Estimates, from a fitted model

Columns: ML-estimated static dielectric constant; ML-estimated Young's modulus [GPa]; ML-estimated Debye temperature [kelvin]; ML-estimated melting point [K]; ML-estimated bulk modulus K [GPa]
YCdO3 = 13 129 385 1929 136
CsYMo2S8 = 10 26.3 190 1163 20.0
FeAgMo2O8 = 12 77 324 1189 84
Sc1.99Fe0.01TiO5 = 17 203 621 2302 167
YLaGe2O7 (space group C2) = 12 128 406 1833 123
B3Y5S12 = 13 83 344 1461 72
GaS6TaTi = 44 59 270 1318 39.9
Ce2MnZnO6 (space group P21/c) = 23 157 401 1891 165
PrFeAsS = 24 107 304 1745 81
TmTaTiO6 = 26 206 460 2074 161
SbBr2N = 15 19.1 132 427 14.5
Ca4Ta2O9 = 15 176 463 2350 127
CaSiRuO5 = 16 155 518 1620 129
AlVO4 = 8 179 645 1476 120
Si0.58Pt1.42O4 = 11 261 465 1538 255
SiTePbO6 = 20 139 393 1415 117